formula; space group; case; method; migration energy ΔEm [eV]
In₃₁GdO₄₈; R-3, #148; Gd vacancy hopping, ion charge: 3, path: the easiest; ML-r2SCAN on a learned potential's paths; 3.38
RhW₂; P-31m, #162; W vacancy hopping, path: the easiest; ML-r2SCAN on a learned potential's paths; 1.98
BeAlTiO₆B; R3, #146; Be vacancy hopping, ion charge: 2, path: the easiest; ML-HSE06 on a learned potential's paths; 2.38
ScN; F-43m, #216; N vacancy hopping, ion charge: -3, path: the easiest; ML-r2SCAN on a learned potential's paths; 2.19